Machine-learning estimates, not calculations

- monoclinic HfO2, In occupying one Hf site adjacent to B occupying one Hf site: ML-estimated HSE06 pair binding energy for a Fermi level at the conduction band's bottom -0.24 eV